Formula & Space group & Case & Method & Remark & Result \\
\hline
tetragonal BaGe2P2 & P4_2mc & missing Ge atom (V_{Ge}), growth conditions most conducive to defect formation & ML-r²SCAN with HSE06 band edges & further charges may be stable & formation energy with Fermi level at valence band top (charge 0) 1.4 eV \\
ThBiHf10O24 & P1 & - & ML-r²SCAN & - & volume 12 Å³ per atom \\
Ra2Ge3Bi2B2S13 & I-4m2 & - & ML-r²SCAN+rVV10 shifted to the HSE06 gap & - & refractive index at 589 nm 2.7 \\
hexagonal Cu2Zn & P6_3/mcm & - & ML-r²SCAN & - & interband ε2 (5 eV) 5.9 \\
tetragonal AlCdGePd2W2 & I4/mmm & neutral missing Al atom (V_{Al}) & ML-r²SCAN & - & change of the net moment by a vacancy 0.00 μB \\
triclinic ordered Sb2Se2.625S0.375 & P-1 & Rh interstitial (Rh_{i}) & ML-r²SCAN+rVV10, against HSE06's band edges & - & defect's deepest level, from the nearer band edge 0.7 eV \\
SrSnSb2 & I4/mcm & - & ML-r²SCAN+rVV10 & - & colour CIELAB (L*) 76 \\
monoclinic DyK3Tb2Te6 & C2/c & - & ML-r²SCAN+rVV10 shifted to the HSE06 gap & - & birefringence at 589 nm 0.3 \\
trigonal Au8Li2MgZn4 & P3m1 & - & ML-r²SCAN & - & elastic constant (C11) 153 GPa \\
YMgSiZn & F-43m & - & ML-r²SCAN & - & rms Fermi velocity 7.8 ×10⁵ m/s \\
Be3AuC & Pm-3m & - & ML-r²SCAN & - & volume 9.7 Å³ per atom \\
triclinic Ag4Ge3NbO34Si12 & P-1 & - & ML-r²SCAN & - & electron density of states mass 2.6 m_e \\